Approximate values from a learned model for real and hypothetical materials:

We ran an ML model of a dielectric-dependent hybrid with spin–orbit coupling on the interface of LaGaO3 with NaSbO3, (001) orientation, at the in-plane lattice constant of AgNbO3 (remark: this method failed a lab check) and found that its hole barrier from the first layer into the second is 0.64 eV.

We ran ML-r2SCAN with HSE06 band edges on the Au3Cu–Ge(110) interface (remark: this method failed a lab check) and found that its electron barrier is 0.64 eV.

When a vacant sulfur site (VS) in ScPS4 (I-4, no. 82) is calculated with ML-r2SCAN with HSE06 band edges (remark: further charges may be stable), the transition level above valence band (0/-1) is 2.73 eV.

We ran ML-r2SCAN+rVV10 on Fm-3m TaC(100) on I41/amd TiO2(101) (remark: this method failed a lab check) and found that its work of separation is 1.14 J/m².